Task: estimate the ML-r2SCAN meta-GGA result for LaPd3Ge2 in C2/m.
Answer: plasma frequency 2.82 eV

Q: What does ML-r2SCAN meta-GGA give for rhombohedral CoMn3V4 in R-3m?
A: The plasma frequency is 3.78 eV.